{"compound": "BiLiI4", "space_group": "P2/m, no. 10", "system": "(001) facet", "method": "ML-r²SCAN+D4", "ionization potential (IP) [eV]": 6.61}